A fitted model's guesses.

ML-r²SCAN+rVV10 run on film of zirconium triselenide (001) [P2₁/m] on iron diphosphide (010) [Pnnm] (remark: this method failed a lab check) finished: work of separation = 0.38 J/m²
ML-DFT (r2SCAN) run on YPd3Ir9 in C2/m finished: phonon-limited resistivity at 300 K = 51 μΩ cm
ML-r²SCAN+rVV10 with HSE06 band edges run on R-3 ZnSnF6(01-12) on Fd-3m C(100) finished: valence offset (film less substrate) = -4.03 eV
ML-DFT (r2SCAN) run on Rb₉Au₃O₂ in P3̄m1 finished: predicted band gap = 0.00 eV
ML-DFT (r2SCAN) run on (112)-oriented BeSi₅As₂ surface in P4̄m2, from the bulk band edges finished: ionization energy = 5.10 eV
ML-DFT (r2SCAN) run on Ca₂CuAs₅ in R3 finished: mean lattice thermal conductivity with one isotope of each element at 300 K by the Boltzmann equation in r2SCAN = 1.03 W/(m K)
ML-hybrid DFT (HSE06) run on ordered AgGaSe₀.₅S₁.₅ in C2, N_Se center (remark: further charges may be stable) finished: transition level above valence band (0/-1) = 0.40 eV
ML-DFT (r2SCAN) run on amorphous cobalt-hafnium-nickel (79 at.% Co, 14 at.% Hf and 7 at.% Ni) (remark: a learned potential made the glass) finished: density = 10.30 g/cm³
ML-r²SCAN+rVV10 with HSE06 band edges run on Fd-3m LaPt2(110) on Cmce LaOS(110) (remark: this method failed a lab check) finished: electron barrier = 1.03 eV
ML-DFT (r2SCAN) run on B-type Tb₂O₃ finished: mean electron effective mass = 1.09 m_e
ML-r²SCAN+rVV10 with HSE06 band edges run on InGaAs₂ (100) [P4̄m2] [zincblende (110)]/silicon diselenide (010) [Ibam] heterointerface finished: valence offset (film less substrate) = 1.52 eV
ML-r²SCAN+U run on Mg₂NbO₄ in Imma, at 300 K finished: isotopically pure lattice thermal conductivity = 14.1 W/(m K)